Surrogate-model predictions

ML-estimated HSE06 gives the Sr_Hf-Mn_i pair in polar orthorhombic HfO2 (remark: shallow levels aren't counted) a ε(-2/-3) above the valence band maximum of 4.91 eV. ML-HSE06 gives a complex of substitutional carbon on the aluminum sublattice and a Se_O substitution in sapphire (Al2O3) (remark: shallow levels aren't counted) a transition level above valence band (-1/-2) of 6.01 eV.